Machine-learning estimates, not calculations

P6222 NbGe2(10-10) on R-3m ScAlCO(01-12)
functional: ML-estimated r²SCAN+rVV10
remark: this method failed a lab check: work of separation
work of separation: 1.5 J/m^2